Throughout this document, values are a machine-learned model's estimates of what the named functional would produce, not calculations or measurements. Some random noise has been added.

The segregation energy per atom (most stable interface position minus a position inside the semiconductor) for the hydrogen interstitial at the HfRu (relaxed from COD 1538250)/Si(110) interface (remark: an idealized interface), according to ML-DFT (r2SCAN), is about -1.1 eV.
Based on ML-DFT (r2SCAN), the minimum segregation energy (interface minus semiconductor interior, at the most favourable site) for an extra zirconium atom between lattice sites at the buried interface of Mo3Ge-covered Si(110) (remark: an idealized interface) is estimated at -2.8 eV.
For the energy of segregation (dopant at the optimal interface site minus dopant in the semiconductor) for a substitutional tellurium atom at an interface site in the PdGe (MnP type)/Si(001) stack (remark: an idealized interface), the ML-DFT (r2SCAN) value is -2.0 eV.
Estimated bulk-to-interface segregation energy for an interface between amorphous Al0.6Nd0.4O1.5 and Si(001) containing substitutional aluminum (remark: an idealized interface; a learned potential made the glass) (ML-DFT (r2SCAN)): -1.2 eV.
The ML-DFT (r2SCAN) number for the segregation energy of Mo on Si(110) with substitutional tin at the interface (remark: an idealized interface) is -0.3 eV.
Evaluating the minimum segregation energy (interface minus semiconductor interior, at the most favourable site) for one carbon atom in place of a host Si atom at an interface site in the PtIn2/Si(111) stack (remark: an idealized interface) with ML-DFT (r2SCAN) gives -1.0 eV.
Here the dopant segregation energy (best interface site relative to the semiconductor interior, negative if the interface is preferred) for nitrogen on a host lattice site at the plane of contact between ScZn12 (relaxed from COD 1527690) and Si(111) (remark: an idealized interface) is given by ML-DFT (r2SCAN) as about -1.49 eV.
The ML-DFT (r2SCAN) prediction for the bulk-to-interface transfer energy (dopant energy at the best interface site minus that in the semiconductor) of an interstitial carbon atom sitting between the amorphous SixGe1−xO2 (x = 0.9) film and the Si(001) surface (remark: an idealized interface; a learned potential made the glass) is -0.4 eV.
The ML-DFT (r2SCAN) functional places the solute segregation energy (energy with the dopant at its preferred interface site less that with it in the semiconductor) for substitutional antimony in the interfacial region of NiP/Si(110) (remark: an idealized interface) at -0.96 eV.
For the vanadium interstitial at the interface of SiGe(001) with an overlayer of Sc3Si5 (remark: an idealized interface), the bulk-to-interface segregation energy at the ML-DFT (r2SCAN) level of theory is about -2.53 eV.
Using ML-DFT (r2SCAN), we find that the segregation energy (minimum dopant energy over interface sites minus its energy within the semiconductor) for tungsten at an interstitial site where CoSi (FeSi type) meets Si(110) (remark: an idealized interface) is -3.20 eV.
The ML-DFT (r2SCAN) prediction for the interfacial dopant segregation energy of the ScIr (relaxed from COD 1537629)/Si(110) heterointerface hosting a single nitrogen interstitial (remark: an idealized interface) is -1.6 eV.
The ML-DFT (r2SCAN) data give the bulk-to-interface transfer energy (dopant energy at the best interface site minus that in the semiconductor) for a single manganese interstitial at the Si(110) face beneath a layer of Ir2Si (remark: an idealized interface) as about -2.4 eV.
